Surrogate-model predictions for real and hypothetical materials (not first-principles results):

Task: estimate the ML-r²SCAN result for Zn$_{21}$Ga$_4$Rh$_6$Au$_5$ in Pnma.
Answer: estimated band gap 0.00 eV